Compound  Space group  System  Method  Remark  Result
lithium niobite (0001)/nickel titanate (0001) interface  -  -  ML-r2SCAN+rVV10  this method failed a lab check  ideal work of separation (W_sep) 2.29 J/m²
In₀.₈₇₅Al₀.₁₂₅As₀.₂₅P₀.₇₅/gallium arsenide, pseudomorphic on InP(110)  -  -  ML-HSE06 + SOC  this method failed a lab check  VBM of In₀.₈₇₅Al₀.₁₂₅As₀.₂₅P₀.₇₅ relative to GaAs -0.49 eV
Na₃Nb₂WO₆  C2/m  -  ML-r2SCAN+U  -  electron band mass 3.3 m_0
amorphous Ta41As24Te35  -  -  ML-DFT (r2SCAN)  a learned potential made the glass  ε_s 20.3
Nb₃Te₄(112̄0)/strontium indate (100) stack  -  -  ML-r2SCAN+rVV10 with HSE06 band edges  this method failed a lab check  barrier height Φ_Bn 0.46 eV
magnesium hydride (110)/silver thioarsenate (010) interface  -  -  ML-r2SCAN+rVV10  this method failed a lab check  ideal work of separation (W_sep) 0.67 J/m²
Pt₃Tc–a-ZrO₂ interface, interfacial oxygen 4.5 nm⁻²  -  -  ML-DFT (r2SCAN)  a learned potential made the glass  work of adhesion W_ad for rigid separation 2.66 J/m²
ThMn₂O₆  P1̄  -  ML-r2SCAN+U  -  predicted band-gap energy 2.18 eV
C₁₂H₁₄N₆Ni  P1̄  -  ML-r2SCAN+rVV10  -  electron band mass 5.4 m_0
Cu₂ZnSiO₄  Pmn2₁  neutral oxygen vacancy (V(O)), O-rich  ML-r2SCAN+rVV10  -  defect formation energy 4.34 eV
HfVCN  R-3m  -  ML-DFT (r2SCAN)  -  modulus of rigidity 186 GPa
Li₁₁TiAs₅  C2/m  -  ML-hybrid DFT (HSE06)  -  predicted band-gap energy 1.08 eV